Here we consider ZrS0.41Se1.59, which has an ML-estimated ionization energy of 6.20 electronvolts.
The accepted ML-estimated ionization energy of F3As is 8.65 eV.